Estimated by a model fitted to DFT

Within surrogate HSE06, nitrogen migration by the interstitial mechanism in HfO2 (space group P21/c) (monoclinic, charge +3) is found to have a diffusion barrier of 1.94 eV.

Within surrogate r2SCAN, Si migration by the interstitial mechanism in GaP (space group F-43m) (zinc-blende, charge -2) is found to have a kinetic barrier to long-range diffusion of 1.04 eV.

Mn on interstitial sites in the 0 charge state in 3C-SiC was studied in ML-predicted HSE06, where its migration barrier equals 2.34 eV.

Within ML-predicted r2SCAN, interstitial As diffusion in ZnTe (space group F-43m) (zinc-blende, charge -1) is found to have a long-range migration barrier of 0.67 eV.

Interstitial B diffusion in CdTe (space group F-43m) (zinc-blende, charge -1) was studied in ML-r2SCAN, where its rate-limiting migration barrier equals 0.76 eV.

Within surrogate r2SCAN, mobile interstitial Bi in the -1 charge state in Al2O3 (space group C2/m) (θ-phase) is found to have a hopping barrier for long-range diffusion of 0.64 eV.

The interstitial Pt atom carrying total charge +1 in quartz-type GeO2 was studied in surrogate r2SCAN, where its migration energy equals 0.75 eV.

Within ML-HSE06, interstitially diffusing Cr in charge state +3 in Si3N4 (β-phase) is found to have an energy barrier for diffusion (excluding formation) of 0.61 eV.

S_O–V_O pair in the 0 charge state in Y2O3 (space group Ia-3) (bixbyite) was studied in estimated r2SCAN, where its energy barrier for diffusion (excluding formation) equals 2.8 eV.

Zn_Zr–V_Zr pair, q = -6 in ZrO2 (space group P42/nmc) (tetragonal) was studied in surrogate HSE06, where its long-range migration barrier equals 2.58 eV.

Substitutional Pt on the Si sublattice diffusing with a Si vacancy in charge state -1 in Si (space group Fd-3m) (diamond-cubic) was studied in ML-HSE06, where its hopping barrier for long-range diffusion equals 1.39 eV.